Estimates for ideal, clean interfaces

When a film of cubic CuI(111)A on AlSb(111)A is calculated with estimated r2SCAN+rVV10, the W_sep is 0.68 J/m^2.

We ran estimated r2SCAN+rVV10 on a film of ThN(111) on ZrTe(10-10) and found that its W_sep is 1.94 J/m^2.

We ran estimated r2SCAN+rVV10 on Hf(0001)/CaTiO₃(001) (orthorhombic perovskite type) (remark: this method failed a lab check: a work of adhesion's change between two substrates) and found that its W_sep is 2.46 J/m^2.

We ran estimated r2SCAN+rVV10 on Ag(111)/C(001) (diamond structure) (remark: this method failed its lab check) and found that its W_sep is 1.9 J/m^2.